At the ML-r²SCAN+rVV10 with HSE06 band edges level, the YCu$_{5}$(0001)/AlN(11$\bar{2}$0) interface (remark: this method failed a lab check) shows an n-type Schottky barrier height of 2.76 eV. According to ML-r²SCAN+rVV10 with HSE06 band edges, the Mo$_{3}$Si(100)/ZnIn$_{2}$Te$_{4}$(100) interface (remark: this method failed a lab check) has an n-type Schottky barrier height of 0.92 eV.